MgScAlO4 (P2/m) by ML-HSE06 → high-frequency dielectric constant 3.25
CoW7(P2O7)8 (P-1) by ML-HSE06 → high-frequency dielectric constant 3.15
Zn2Cd2SF6 (Fd-3m) by ML-HSE06 → high-frequency dielectric constant 3.05
AlTaO4 (I4_1/a) by ML-r2SCAN → high-frequency dielectric constant 4.57
Ge6O11(OH)2 (C2/m) by ML-HSE06 → high-frequency dielectric constant 3.13
Na6TaSbS8 (P-4) by ML-HSE06 → high-frequency dielectric constant 3.83
Rb2MgVF6 (Fm-3m) by ML-PBEsol+U → high-frequency dielectric constant 2.42
RaZr(AsO4)2 (C2/m) by ML-r2SCAN → high-frequency dielectric constant 3.08